Estimates, from a fitted model

Columns: ML-estimated C11 [gigapascals]; ML-estimated highest phonon frequency [cm⁻¹]
Eu1.6Al0.4TeO2, 151 496
HfZn2S4, 96 385
Ce5Y2Ga3, 65 176
RbBr0.94I0.06, 32.0 96.6
GeB2Mo5, 460 554
ZrC0.846H0.094, 426 699
Li3NaCr2O8, 79 955
CeTi2Al4, 173 360
KIrIBr3, 28.4 243
Hf0.61Y0.39O1.909, 323 806
Ti0.08V0.92, 219 311
Rb3Sb3H8O13, 87 2611
Co1.25Ge0.5Si0.5, 306 428
Ge0.34Sn0.66, 84 235
Nd4AlGa6Ge6, 122 288
TaAg, 233 176